* Gd$_2$Ta$_4$Cu$_3$H$_4$S$_2$O$_{24}$ (#14): ML-r²SCAN (remark: without LO-TO splitting) top zone-centre optical mode 3373 cm⁻¹
* R-3m PtCoO2(01-12) on P212121 ZnO2H2(101): ML-r2SCAN+rVV10 with HSE06 band edges (remark: this method failed a lab check) Schottky barrier Φ$_n$ 1.81 eV